Machine-learning estimates, not calculations

β-Si3N4 in P63/m, substitutional B on the Si site and the Li-on-Si substitution side by side
functional: ML-predicted HSE06
charge-conserving binding energy for B_Si(-1) + Li_Si(-3) → B_Si–Li_Si(-4): -1.6 eV

WSe2, interstitial Sn [+2], bulk 2H
functional: ML-estimated HSE06
long-range migration barrier: 1.56 eV

bulk hexagonal BN, 1NN complex of Mg at a site normally held by B with the B vacancy
functional: ML-estimated HSE06
remark: shallow levels aren't counted
energy of the -1/-2 transition below the conduction band bottom: 1.8 eV

4H-SiC, In(Si) diffusing via V(Si) [0]
functional: estimated r2SCAN
kinetic barrier to long-range diffusion: 5.77 eV

zinc-blende GeSi, missing germanium atom next to vanadium in an interstitial position, atomically ordered alloy
functional: ML-estimated HSE06 hybrid DFT
remark: shallow levels aren't counted
(0/-1) level relative to the valence band maximum: 0.35 eV

θ-Al2O3, one C atom in place of a host O atom as a nearest neighbour of the F_O substitutional defect
functional: ML-estimated HSE06
remark: shallow levels aren't counted
transition level below conduction band (+3/+1): 4.82 eV

α-quartz SiO2, nearest-neighbour pair of a single Be interstitial and Nb at a site normally held by Si
functional: ML-predicted HSE06
association energy for Nb_Si(0) + Be_i(+2) → Nb_Si–Be_i(+2): 0.49 eV

HfZrO4 in Pc, Ge on Hf's site next to Re on Zr's site, an ordered alloy
functional: estimated HSE06
remark: shallow levels aren't counted
+3/+2 transition level relative to the CBM (downward): 2.97 eV

cubic Sc2O3 in Ia-3, 1NN complex of Ag substituting for Sc with the Be-on-Sc substitution
functional: ML-estimated HSE06
pair binding energy at total charge -1: 0.92 eV

zinc-blende AlAs, +1 state of Ru atom at an interstitial site
functional: surrogate r2SCAN
long-range migration barrier: 0.86 eV

Si2N2O in Cmc21, first-neighbour pair formed by the Cl-on-N substitution and As on the Si sublattice
functional: ML-HSE06
remark: shallow levels aren't counted
(+3/+1) level measured from the valence band maximum: 1.56 eV

AlN in P63mc, interstitial Co diffusion, wurtzite, charge +3
functional: ML-predicted HSE06
migration energy: 2.88 eV

ZrO2 in P21/c, -1 state of B interstitial, monoclinic
functional: ML-r2SCAN
energy barrier for diffusion (excluding formation): 1.56 eV

cubic Y2O3 in Ia-3, hydrogen atom at an interstitial site beside lutetium on the yttrium site
functional: ML-estimated HSE06
binding energy (positive if they attract) (Lu_Y(0) + H_i(-1) → Lu_Y–H_i(-1)): 0.01 eV

zinc-blende GaAs, first-neighbour pair formed by one F atom in place of a host As atom and a single F atom replacing As
functional: ML-predicted HSE06
complex binding energy with E_F at the conduction band's bottom: 1.16 eV

InGaAs2 in P-4m2, interstitial tungsten diffusion, ordered zinc-blende, charge +2
functional: ML-r2SCAN
energy barrier for diffusion (excluding formation): 0.98 eV